Estimates, from a fitted model

Columns: ML-estimated band gap [eV]; ML-estimated formation enthalpy [eV per atom]; ML-estimated Debye temperature θ_D [K]; ML-estimated thermal conductivity [W/(cm K)]
Hg₃Rb₂I₈ 2.53 -0.74 91.4 0.0029
Yb₀.₅₉Lu₀.₄₁VO₄ [I4₁/amd] 3.65 -3.15 415 0.046
Zn₀.₀₁Cd₀.₉₉In₂S₄ [Fd3̄m] 2.30 -0.79 244 0.029
Hg3Y2(OCl4)2 [C2/m] 3.80 -1.77 159 0.0063
Rb0.75Na0.25NbSe2 0.97 -1.17 269 0.022
Al₄In₃Si₃Ag₃Te₁₈ 1.37 -0.38 177 0.0062
GaCd₂Rb₄Br₁₁ 3.63 -1.54 135 0.0045
Li0.85Ag0.15GaSe2 2.58 -0.96 244 0.021
Zn0.6Mg0.4O 4.17 -2.32 491 0.18
ZnTmCsS₃ 3.33 -1.78 220 0.013
AgGdCa₂Se₄ [Fmm2] 2.04 -1.78 230 0.011
HfCu₂Ba₂S₅ 1.62 -1.66 269 0.009
Mn₂La₂O₇ 1.72 -2.90 482 0.034
Mg₁.₈₄Al₀.₁₆Ge 0.72 -0.34 451 0.032
Sn₂PtRb₂SrS₈ 1.91 -1.02 202 0.0066
Ce₄FeSb₂S₁₀ 1.21 -1.61 259 0.009
Ni₀.₉₆In₀.₀₄O 3.72 -1.27 579 0.17
Ca2ZnOsO6 0.77 -2.22 417 0.024
GeTe₀.₉₅S₀.₀₅ 0.68 -0.22 213 0.015
Pd₀.₆Pt₀.₄S₂ 0.72 -0.33 256 0.42
BaLi₂SiHgS₅ 3.04 -1.30 260 0.0072
Ca₂Sb₂O₂S₃ 2.20 -1.70 252 0.015
Li₁.₉Ag₀.₁ZrO₃ 4.76 -3.00 586 0.027
AlAs₀.₃₈Sb₀.₆₂ 1.66 -0.38 325 0.22